# Values estimated by a neural network for possibly hypothetical materials (not calculations)

1L h-BN/niobium nitride (100) interface by ML-r²SCAN+rVV10 -> unrelaxed work of separation 0.54 J/m²
1L tungsten diselenide/gold(110) interface by ML-r²SCAN+rVV10 -> unrelaxed work of separation 0.75 J/m²